These calculated values have been blurred a little, so none is exact

approximate DFT-HSE06 run on baddeleyite (ZrO2), Sr substituting for Zr paired with La substituting for Zr finished: binding energy (positive if bound) for (La_{Zr}-Sr_{Zr})³⁻ from La_{Zr}⁻ + Sr_{Zr}²⁻ = -0.52 eV
approximate DFT-HSE06 run on h-BN (#194), C substituting for N paired with Be substituting for B finished: (−/2−) thermodynamic transition level above the valence band edge = 3.43 eV
approximate DFT-HSE06 run on 4H-SiC, H at an interstitial site paired with a Si-on-C antisite finished: (+/−) thermodynamic transition level above the valence band edge = 1.67 eV
approximate DFT-HSE06 run on HfO2 (#29), Ti substituting for Hf paired with Al substituting for Hf finished: (0/−) thermodynamic transition level above the valence band edge = 1.08 eV
approximate DFT-r2SCAN run on GaAs (#216), Pd hopping between interstitial positions, zinc-blende, neutral finished: migration energy (E_m) for three-dimensional transport = 0.15 eV
approximate DFT-HSE06 run on wurtzite AlN (#186), H at an interstitial site paired with Zn substituting for Al finished: binding energy (positive if bound) for (Zn_{Al}-H_{i})⁺ from Zn_{Al}⁰ + H_{i}⁺ = 0.16 eV
approximate DFT-HSE06 run on 2H-WSe2, W vacancy paired with O substituting for Se finished: binding energy (positive if bound) for (O_{Se}-V_{W})⁰ from O_{Se}⁰ + V_{W}⁰ = 0.73 eV
approximate DFT-HSE06 run on alpha-quartz SiO2 (#154), B substituting for Si paired with Al substituting for Si (remark: the host may rearrange around Al_Si–B_Si(+1)) finished: binding energy (positive if bound) for (Al_{Si}-B_{Si})⁺ from Al_{Si}⁰ + B_{Si}⁺ = 1.34 eV